ML-r²SCAN and r²SCAN+rVV10 gives BaSr<sub>2</sub>Te<sub>3</sub> (P-3m1) a low-frequency dielectric constant of 10.6.

ML-r²SCANh gives MoSi<sub>3</sub>O<sub>8</sub> (Pbam) a low-frequency dielectric constant of 6.29.